CuInHfTe3 (Cmcm), Te vacancy, in the growth that favours it most | ML-r2SCAN+rVV10 with HSE06 band edges (remark: further charges may be stable) | formation energy with the Fermi level at midgap 2.05 eV
BaZr4(AsO4)6 (R-3, No. 148), Ba_i defect, under the most favorable growth conditions for the defect | ML-r2SCAN with HSE06 band edges (remark: further charges may be stable) | formation energy with the Fermi level at midgap 1.37 eV
CuGaTeSe (I212121, No. 24), P_Te defect | an ML model of the study of a defect (r2SCAN+rVV10, against HSE06's band edges) (remark: further charges may be stable) | mid-gap defect formation energy in the most favourable chemical-potential limit 0.30 eV
Al5Ag2Hg3P7Se15 (R3, No. 146), Se_P defect, under the most favorable growth conditions for the defect | ML-r2SCAN with HSE06 band edges (remark: further charges may be stable) | formation energy with the Fermi level at midgap 1.26 eV